crystal, functional, unrelaxed work of separation [J/m²]
MoTe2 monolayer on a NbC(100) electrode, ML-r2SCAN+rVV10, 0.74